Ga0.3125In0.6875As/Zn0.25Cd0.5Mg0.25Se heterostructure, pseudomorphic on InAs(001)
functional: ML-HSE06+SOC
remark: this method failed a lab check
valence band lineup (In0.6875Ga0.3125As measured from Zn0.25Cd0.5Mg0.25Se): 1.0 eV

Li7I8 (C2/m)
functional: ML-DFT (r2SCAN)
high-frequency relative permittivity: 4.1

BiSi2Te6 (P21/c)
functional: ML-r2SCAN+rVV10
estimated energy band gap: 0.3 eV

Ta2Si (ditantalum silicide) (Fddd), (0 1 2) surface
functional: ML-DFT (r2SCAN)
workfunction: 4.2 eV

hexagonal VB2(10-11)/cubic Rb2O(110), coincidence cell 2
functional: ML-r2SCAN+rVV10 with HSE06 band edges
remark: this method failed a lab check
Schottky barrier to the conduction band: 0.9 eV

(ZnO)0.55(TiO2)0.21(SnO2)0.16(GeO2)0.08 glass
functional: ML-r2SCAN+rVV10
remark: a learned potential made the glass
density: 5.4 g/cm^3

ZrC6 (Fddd)
functional: ML-DFT (r2SCAN)
plasma energy: 5.4 eV

a-Sc2Ti2Se7/4H-SiC interface
functional: ML-r2SCAN with hybrid band edges
remark: a learned potential made the glass; this method failed a lab check
ΔEc (Sc2Ti2Se7 minus 4H-SiC): 0.1 eV